Estimated by a model fitted to DFT

ML-predicted HSE06 gives one Ta atom in place of a host Hf atom as a nearest neighbour of substitutional Na on the Hf site in monoclinic HfO2 a binding energy (positive if they attract) (Fermi level at mid-gap) of 0.92 eV.
ML-estimated HSE06 predicts that vacancy-assisted Zn on Zr sites (with V_Zr) [-6] in ZrO2 (space group P21/c) (monoclinic) has a rate-limiting migration barrier of 2.16 eV.
ML-estimated r2SCAN gives Pt migration by the interstitial mechanism in Ga2O3 (space group C2/m) (β-phase, charge +4) a migration barrier of 1.55 eV.
ML-estimated HSE06 gives a vacancy on the Al site next to a Cl_i interstitial in wurtzite AlN (space group P63mc) a binding energy at E_F = mid-gap of 4.4 eV.
ML-predicted HSE06 predicts that La on W's site next to interstitial O in bulk 2H-WSe2 (remark: shallow levels aren't counted) has a +1/0 level, VBM-referenced of 0.23 eV.
surrogate HSE06 gives Se on C's site next to interstitial Cl in cubic diamond (C) a stabilization energy of the pair in Se_C(+1) + Cl_i(0) → Se_C–Cl_i(+1) of 1.86 eV.
surrogate HSE06 predicts that a Co interstitial beside B replacing a C atom in β-SiC (remark: shallow levels aren't counted) has a +2/+1 level relative to the VBM of 0.26 eV.
ML-HSE06 gives interstitial Be next to interstitial Li in beta-Si3N4 (space group P63/m) a complex binding energy, Be_i(0) + Li_i(+1) → Be_i–Li_i(+1) of 0.76 eV.
estimated HSE06 gives an extra N atom between lattice sites and substitutional Ga on the Zn site on neighbouring sites in wurtzite ZnO a pair binding energy at total charge 0 of 0.88 eV.
surrogate HSE06 predicts that Li on the Ga sublattice with S on the As sublattice as its nearest neighbour in zinc-blende GaAs has a binding energy (positive if they attract) (between neutral defects) of 2.21 eV.
surrogate HSE06 gives the C_Hf-La_Zr pair in Hf0.5Zr0.5O2 in hafnia's polar orthorhombic form, with Hf and Zr in alternate (001) planes a binding energy for E_F pinned at the conduction band's bottom of 0.23 eV.
ML-predicted HSE06 predicts that interstitial F next to interstitial Mn in zinc-blende ZnS (space group F-43m) has a binding energy of the +1 complex of 1.27 eV.